Rough figures, taken from calculations and perturbed at random.

With exchange and correlation described by approximate r²SCAN+rVV10 with HSE06 band edges, the hole barrier from the lower sheet into the upper for ZrSeS/MoTeS bilayer (remark: this method failed a lab check: barrier for holes) is -0.10 eV.
The approximate r²SCAN+rVV10 with HSE06 band edges hole barrier from the lower sheet into the upper for GaSe/CdPSe₃ bilayer (remark: this method failed a lab check: barrier for holes) is 0.2 eV.
Next is BiTeBr/BiI₃ bilayer (remark: this method failed a lab check: barrier for holes), where approximate r²SCAN+rVV10 with HSE06 band edges puts the hole barrier from the lower sheet into the upper at 0.29 eV.
The entry for PtSe₂/SnSb₂Te₄ bilayer (remark: this method failed a lab check: barrier for holes) records the approximate r²SCAN+rVV10 with HSE06 band edges hole barrier from the lower sheet into the upper as about 0.7 eV.
Q: What is the approximate r²SCAN+rVV10 with HSE06 band edges hole barrier from the lower sheet into the upper for TeO₂/GaS bilayer (remark: this method failed a lab check: barrier for holes)? A: -0.19 eV.
Density functional theory with approximate r²SCAN+rVV10 with HSE06 band edges puts the hole barrier from the lower sheet into the upper for BiTeI on Cu2WS4 (remark: this method failed a lab check: barrier for holes) at about 0.17 eV.
Question: For LaOCl/PbFI bilayer (remark: this method failed a lab check: barrier for holes), what is the hole barrier from the lower sheet into the upper in approximate r²SCAN+rVV10 with HSE06 band edges? Answer: about 0.94 eV.
This section concerns antimonene/ZrNBr bilayer (remark: this method failed a lab check: barrier for holes), whose hole barrier from the lower sheet into the upper in approximate r²SCAN+rVV10 with HSE06 band edges is about -2.0 eV.
Approximate r²SCAN+rVV10 with HSE06 band edges predicts the hole barrier from the lower sheet into the upper for WS₂/MoTe₂ bilayer (remark: this method failed a lab check: barrier for holes) to be 0.63 eV.
Here the hole barrier from the lower sheet into the upper for SrFI on PtTe2 (remark: this method failed a lab check: barrier for holes) is given by approximate r²SCAN+rVV10 with HSE06 band edges as about 2.81 eV.
For PtTeSe/In2Se3-oct bilayer (remark: this method failed a lab check: barrier for holes), we find the approximate r²SCAN+rVV10 with HSE06 band edges hole barrier from the lower sheet into the upper to be -1.58 eV.
For the hole barrier from the lower sheet into the upper for SnSe₂/In2Se3-oct bilayer (remark: this method failed a lab check: barrier for holes), the approximate r²SCAN+rVV10 with HSE06 band edges value is about -0.67 eV.
For WSeS/MoS₂ bilayer (remark: this method failed a lab check: barrier for holes), the hole barrier from the lower sheet into the upper expected from approximate r²SCAN+rVV10 with HSE06 band edges is about -0.10 eV.
The entry for WSeTe/WSSe bilayer (remark: this method failed a lab check: barrier for holes) records the approximate r²SCAN+rVV10 with HSE06 band edges hole barrier from the lower sheet into the upper as about -0.4 eV.
Approximate r²SCAN+rVV10 with HSE06 band edges puts the hole barrier from the lower sheet into the upper for MoSTe on MoS2 (remark: this method failed a lab check: barrier for holes) at about -1.3 eV.
This section concerns MoS₂/In2Se3-tet bilayer (remark: this method failed a lab check: barrier for holes), whose hole barrier from the lower sheet into the upper in approximate r²SCAN+rVV10 with HSE06 band edges is about 0.8 eV.
